Estimates for ideal, clean interfaces

formula; theory; remark; work of separation per unit area [J m-2]
In(110) (I4/mmm)/TaAs2(20-1) (C2/m) interface; ML-predicted r2SCAN+rVV10; -; 1.52
I4/mmm VNi3(001) on Fm-3m NaH(100); ML-predicted r2SCAN+rVV10; this method failed a lab check: work of separation; 1.53